Within ML-PBEsol+SOC, BiTe2 in P4/nmm is found to have a phonon-limited resistivity at 300 K of 41.8 μΩ cm.

Within ML-r2SCAN with HSE06's shift, Sb17Hf54S29 glass (remark: a learned potential made the glass; this method failed a lab check) is found to have an estimated Tauc gap of 2.41 eV.

Within ML-HSE06+SOC, the interface of InGaAs (In content 68.75%) with GaSb on GaAs(001) (remark: this method failed a lab check) is found to have a hole barrier from the first layer into the second of -0.87 eV.

Within ML-r2SCAN with HSE06's shift, Zr3S36Te61 glass (remark: a learned potential made the glass; this method failed a lab check) is found to have an estimated Tauc gap of 0.61 eV.

GaFeNiZnO5 in Pm was studied in ML-r2SCAN+U, where its shear modulus equals 66 GPa.

Ta(110)/lithium metasilicate-type Li2SiO3(100) was studied in ML-r2SCAN+rVV10 (remark: this method failed a lab check), where its work of separation equals 0.81 J/m².

Within ML-DFT (PBEsol), PtIrW in Imm2 is found to have a bulk modulus of 348 GPa.

TeO2H in Pmn2_1 was studied in ML-r2SCAN+U, with HSE06's ε∞, where its static dielectric constant equals 13.6.

Within ML-r2SCAN with hybrid band edges, a film of a-HfO2 on 4H-SiC (remark: a learned potential made the glass; this method failed a lab check) is found to have an electron barrier of 0.88 eV.

Within ML-r2SCAN+U, Y16CrMo15O48 in P-1 is found to have a formation energy of -2.97 eV/atom.

Within an ML model of a dielectric-dependent hybrid+SOC, Ba0.5Sr0.5Zr0.75Ti0.25O3/Ba0.5Sr0.5TiO3 on KTaO3(001) (remark: this method failed a lab check) is found to have a hole barrier from the first layer into the second of -0.59 eV.

Fm-3m AcH2(110) on I4/mcm SrS2(112) was studied in ML-r2SCAN+rVV10 (remark: this method failed a lab check), where its work of separation equals 1.88 J/m².

Within ML-DFT (r2SCAN), AgPd5As2 in Immm is found to have a plasma frequency of 4.04 eV.

Within ML-r2SCAN+rVV10, Fe(110)/Zr-terminated orthorhombic perovskite-type SrZrO3(010) (remark: this method failed a lab check) is found to have a work of separation of 1.66 J/m².

Within ML-DFT (r2SCAN), GaNaP in C2/m is found to have a shear modulus of 25.8 GPa.

Within ML-DFT (r2SCAN), the (010) surface of Bi2Mo3O12 in Pba2 (from the bulk band edges) is found to have an ionization energy of 8.36 eV.

Within ML-DFT (r2SCAN), PdMgSrBa (01-11) in R3m is found to have a work function of 2.55 eV.

Within ML-r2SCAN+rVV10, cubic SrF2(111) deposited on tetragonal Si3Ge(110) [diamond structure (100)] (remark: this method failed a lab check) is found to have a work of separation of 0.60 J/m².

Within ML-DFT (r2SCAN), Os3Cu4CoSr2 in I4/mmm is found to have a formation energy of 0.14 eV/atom.

Within ML-DFT (r2SCAN), MnRhPdSn in I-4m2 is found to have a plasma frequency of 4.88 eV.

Np3Ba2S8 in C2/m was studied in ML-DFT (r2SCAN), where its static dielectric constant equals 12.3.

AlAg2Zr2 in P4/mbm was studied in ML-DFT (r2SCAN), where its formation energy equals -0.14 eV/atom.

trigonal ZrTe2(0001) deposited on cubic InP(110) was studied in ML-r2SCAN+rVV10 (remark: this method failed a lab check), where its work of separation equals 0.25 J/m².

amorphous Si90Hf10 oxynitride with 66% N was studied in ML-r2SCAN+rVV10 (remark: a learned potential made the glass), where its Young's modulus equals 188 GPa.